Q: What does ML-DFT (r2SCAN) give for a Zr3Ir/c-BN(001) Schottky junction?
A: The interfacial energy γ is 2.38 J m⁻².